Estimates, from a fitted model

# ML-estimated θ_D [kelvin]; ML-estimated linear expansion coefficient [10⁻⁶/K]; ML-estimated bulk modulus [gigapascals]
LaNi₄P₂ is 410 12.7 152
Ni₀.₈Zn₀.₂ is 420 13.1 168
V3Re2Si3 is 480 8.3 227
Pt0.12Re0.88 is 400 5.8 363
BaZn2As1.8Sb0.2 is 260 15.8 55
VAl₅ is 560 13.9 106
K₂P₃Ru₃ is 260 19.1 45.3
Li₀.₈₅K₀.₁₅Br is 230 45.9 22.4